Estimated by a model fitted to DFT

Co(0001)/rock salt-structured TiC(001) was studied in estimated r2SCAN+rVV10 (remark: this method has passed no lab check, and failed one on pairs that react), where its work of interfacial separation per unit area equals 3.3 J/m2.

Within estimated r2SCAN+rVV10, P-6m2 WN(10-10) on F-43m ScNiSb(110) (remark: this method failed a lab check: work of separation) is found to have an interface separation energy of 1.4 J/m2.

Within estimated r2SCAN+rVV10, an orthorhombic RbO(001)/half-Heusler LiAlSi(110) stack is found to have an interface separation energy of 0.3 J/m2.

Within estimated r2SCAN+rVV10, a CrB-type NiB(110)/L21 Co₂FeAl(100) stack is found to have an interface separation energy of 4.2 J/m2.

a C15 MgCu₂(111)/hcp Lu(101̄0) stack was studied in estimated r2SCAN+rVV10, where its interface separation energy equals 3.1 J/m2.

Within estimated r2SCAN+rVV10, an α-MoGe₂(001)/tetragonal WB(001) stack is found to have an interface separation energy of 3.4 J/m2.

a fcc Al(111)/NaTl-type LiGa(100) stack was studied in estimated r2SCAN+rVV10, where its interface separation energy equals 1.4 J/m2.

Within estimated r2SCAN+rVV10, a tetragonal Mo₃B₂(100)/cubic FeNi₃(100) stack is found to have an interface separation energy of 4.9 J/m2.

a δ-Ni₂Si(100)/trigonal GeO₂(011̄1) stack was studied in estimated r2SCAN+rVV10 (remark: this method failed a lab check: work of separation), where its interface separation energy equals 2.4 J/m2.

Pm-3m FeCo(110) on I-42d CuAlSe2(110) was studied in estimated r2SCAN+rVV10 (remark: this method failed a lab check: work of separation), where its interface separation energy equals 1.7 J/m2.

a TiSi₂(111) [Fddd]/orthorhombic SrCaGe(100) stack was studied in estimated r2SCAN+rVV10 (remark: this method failed a lab check: work of separation), where its interface separation energy equals 1.3 J/m2.

Pbca HfO2(010) on Pnma Cs2S(100) was studied in estimated r2SCAN+rVV10, where its interface separation energy equals 0.6 J/m2.

a cubic LaCd(110)/cubic TiPtSn(110) stack was studied in estimated r2SCAN+rVV10 (remark: this method failed a lab check: work of separation), where its interface separation energy equals 2.5 J/m2.

a cubic LaCd(100)/orthorhombic SrBi₂Ta₂O₉(100) stack was studied in estimated r2SCAN+rVV10 (remark: this method failed a lab check: work of separation), where its interface separation energy equals 3.6 J/m2.

NiAl(110)/B-type pentoxide-structured Ta₂O₅(111) was studied in estimated r2SCAN+rVV10 (remark: this method failed a lab check: a work of adhesion's change between two substrates), where its work of interfacial separation per unit area equals 1 J/m2.

an orthorhombic LaGaO₃(100)/zinc-blende BeTe(100) stack was studied in estimated r2SCAN+rVV10, where its interface separation energy equals 1.5 J/m2.